In place of calculations or measurements, all entries below give a machine-learned model's estimate of what the named method would yield. Some random noise has been added.

Note that the ML-estimated HSE06 neutral binding energy (referenced to the two isolated neutral defects, positive if pairing is favoured) for a defect pair in germanium with an extra vanadium atom between lattice sites next to the Pd interstitial is 1.44 eV.
If you need the neutral binding energy (referenced to the two isolated neutral defects, positive if pairing is favoured) for a complex of a vacant lattice site and one Sc atom in place of a host Si atom at nearest-neighbour separation in silicon, ML-estimated HSE06 gives 3.3 eV.
Next is one In atom in place of a host Ge atom paired with interstitial vanadium at nearest-neighbour distance in SiGe (F-43m), where ML-estimated HSE06 puts the neutral-pair binding energy at 1.6 eV.
The ML-estimated HSE06 prediction for the defect-pair binding energy of the first-neighbour pair formed by substitutional Mo and Ag occupying one Ge site in germanium (remark: all defects neutral) is 0.4 eV.
Result for Zr occupying one Si site next to a single Pt interstitial in SiGe, ordered as zinc blende (the real alloy is random), ML-estimated HSE06 level, neutral-state binding energy: 1.7 eV.
Using ML-estimated HSE06, we find that the pair binding strength (energy by which the neutral pair lies below its separate neutral constituents) for the nearest-neighbour pair of one Fe atom in an interstitial position and interstitial S in germanium is about 0.6 eV.
